Machine-learning estimates, not calculations

Crystal & Method & Remark & Work of separation [J/m²] \\
\hline
TbMg (100)/yttrium nitride (100) interface & ML-estimated r2SCAN+rVV10 & this method failed a lab check: work of separation & 1.72 \\
calcium (111) bonded to aluminum fluoride (01−12) & ML-estimated r2SCAN+rVV10 & this method failed a lab check: a work of adhesion's change between two substrates & 1.08 \\
MnPd (110)/diiridium phosphide (110) interface & ML-estimated r2SCAN+rVV10 & - & 3.58 \\
Mn$_2$Au (001)/Nb$_4$O$_5$ (100) interface & ML-estimated r2SCAN+rVV10 & - & 3.21 \\
copper dialuminide (110)/iridium (110) interface & ML-estimated r2SCAN+rVV10 & - & 5.48 \\
Fm-3m ScSe(100) on P63/mmc CuS(0001) & ML-estimated r2SCAN+rVV10 & - & 1.88 \\
V$_3$B$_2$ (110)/silver (100) interface & ML-estimated r2SCAN+rVV10 & - & 3.23 \\
I4/mmm WSi2(110) on Fm-3m Ir2P(100) & ML-estimated r2SCAN+rVV10 & - & 5.24 \\
hexagonal cadmium selenide (0001)A/BaMg$_2$Bi$_2$ (0001) interface & ML-estimated r2SCAN+rVV10 & - & 0.92 \\
Zr$_5$Al$_3$C (10-10)/nickel monoboride (010) interface & ML-estimated r2SCAN+rVV10 & - & 3.32 \\
Ru$_2$B$_3$ (10-10)/LaMg$_3$ (110) interface & ML-estimated r2SCAN+rVV10 & - & 3.3 \\
magnesium (0001) bonded to tantalum pentoxide (111) & ML-estimated r2SCAN+rVV10 & this method failed a lab check: a work of adhesion's change between two substrates & 1.08 \\
magnesium aluminate (100)/barium orthostannate (001) interface & ML-estimated r2SCAN+rVV10 & - & 1.38 \\
actinium (111)/beryllium silicon nitride (010) interface & ML-estimated r2SCAN+rVV10 & this method failed a lab check: work of separation & 2.18 \\
Co$_2$MnSn (100)/Ta$_2$AlC (0001) interface & ML-estimated r2SCAN+rVV10 & - & 5.19 \\
LaRh$_2$ (111)/Mg$_2$PN$_3$ (100) interface & ML-estimated r2SCAN+rVV10 & this method failed a lab check: work of separation & 1.59 \\
titanium diantimonide (101)/BaAl$_2$Te$_4$ (100) interface & ML-estimated r2SCAN+rVV10 & this method failed a lab check: work of separation & 0.56 \\
palladium diarsenide (100)/InGaAs$_2$ (001) [zincblende (100)] interface & ML-estimated r2SCAN+rVV10 & this method failed a lab check: work of separation & 1.16 \\
chromium aluminum carbide (0001)/yttrium phosphide (100) interface & ML-estimated r2SCAN+rVV10 & - & 2.83 \\
thallium (0001) bonded to cobalt disilicide (111) & ML-estimated r2SCAN+rVV10 & this method has passed no lab check, and failed one on pairs that react & 1.5 \\
titanium (0001)/yttrium oxyfluoride (01-12) interface & ML-estimated r2SCAN+rVV10 & this method failed a lab check: work of separation & 1.66 \\
ruthenium (10-11)/lutetium (10-11) interface & ML-estimated r2SCAN+rVV10 & - & 4.48 \\
hafnium digermanide (010)/sodium azide (01-12) interface & ML-estimated r2SCAN+rVV10 & this method failed a lab check: work of separation & 0.84 \\
Cr$_3$C (001)/titanium disilicide (010) (Cmcm) interface & ML-estimated r2SCAN+rVV10 & - & 5.02 \\